Hg in the Al matrix (T = 650 K) / ML-r²SCAN / Gibbs energy of GB segregation -0.43 eV
Sc6Sb2Te3Se (C2/m) / ML-HSE / predicted band gap 0.00 eV
amorphous 65.3La$_{2}$O$_{3}$·34.7SiO$_{2}$ / ML-r²SCAN (remark: a learned potential made the glass) / total dielectric constant (electronic + ionic) 21.7
Y$_{7}$ZrMo$_{4}$B$_{16}$ (Pm) / ML-r2SCAN, quasi-harmonic to first order / mean linear thermal expansion coefficient at 300 K from r2SCAN 6.2 10⁻⁶/K
amorphous 76.5SiO$_{2}$·17.6B$_{2}$O$_{3}$·5.9ZrO$_{2}$ / ML-r²SCAN (remark: a learned potential made the glass) / total dielectric constant (electronic + ionic) 4.02
Sc$_{2}$Cu$_{2}$In (P4/mbm), V$_{\mathrm{Cu}}^{0}$ center, Cu-rich chemical potentials / ML-r²SCAN / formation energy 0.86 eV
amorphous Ta20Se80 / ML-r2SCAN with HSE06's shift (remark: a learned potential made the glass; this method failed a lab check) / predicted E$_{Tauc}$ 1.58 eV
single-layer SnS supported on Mo(110) / ML-r2SCAN+rVV10 with HSE06 band edges (remark: this method failed a lab check) / Φ$_{Bn}$ 0.88 eV
BeMgSi$_{2}$P$_{4}$ (I-4), V$_{\mathrm{Si}}$ center / ML-r2SCAN with HSE06 band edges (remark: further charges may be stable) / (0/+) thermodynamic transition level above the valence band edge 0.85 eV
LaPd$_{3}$(100) grown on MgS(100), lattice match 2 / ML-r2SCAN+rVV10 (remark: this method failed a lab check) / work of separation W$_{sep}$ 1.37 J m⁻²
F-43m ScPtSb(110) on I4/mmm La2O2Te(102), fit 2 / ML-r2SCAN+rVV10 with HSE06 band edges / valence band offset (ScPtSb relative to La$_{2}$O$_{2}$Te) 1.35 eV
Mn$_{2}$CrGe (F-43m), (110) facet / ML-r²SCAN / r²SCAN ΔE$_{ads}$(O) -1.45 eV
U$_{2}$Pt$_{2}$In (P-1), (11-1) facet / ML-RPBE / ΔE_S (RPBE) -2.09 eV
Ni$_{7}$MoO$_{16}$ (P-1) / ML-HSE / optical dielectric constant 7.36
Sr$_{3}$Ti$_{12}$V$_{12}$Sn$_{2}$Bi$_{3}$ (P4mm) / ML-r²SCAN / intraband plasma frequency 2.00 eV
ThPa$_{2}$Al$_{6}$ (P-1), (110) facet / ML-r2SCAN+rVV10 / E$_{surf}$ 1.58 J m⁻²
SrTiPWO$_{8}$ (Pmn2$_{1}$), (120) facet, from the bulk band edges / ML-HSE / ionization potential 5.58 eV
Co$_{6}$Pd$_{3}$Bi$_{4}$ (P-4m2) / ML-r2SCAN+rVV10 / bulk elastic modulus 104 GPa
Pm-3m ErMg(100) on Pnma NiGe(001) / ML-r2SCAN+rVV10 (remark: this method failed a lab check) / work of separation W$_{sep}$ 3.43 J m⁻²
Ba$_{8}$MgZn$_{3}$Ag$_{4}$ (R-3m) / ML-r²SCAN / intraband plasma frequency 2.48 eV
amorphous SiO2/HfO2 with an oxide layer of 75% Al and 25% Rb / ML-r²SCAN (remark: a learned potential made the glass; this method failed a lab check; the HfO2 is largely crystalline) / V$_{th}$ shift -0.569 V
GaP(001)/TaAl$_{3}$ interface / ML-r2SCAN with HSE06 band edges (remark: this method failed a lab check) / Φ$_{Bn}$ 0.98 eV
GaN covered by a-Zr$_{0.9}$Ta$_{0.1}$O$_{1.6}$ / ML-r2SCAN with hybrid band edges (remark: a learned potential made the glass; this method failed a lab check) / conduction band offset (CBO, barrier for electrons) 1.18 eV
GdPdCd (P-62m) / ML-GGA-PBEsol / resistivity ρ at 300 K 44.7 μΩ-cm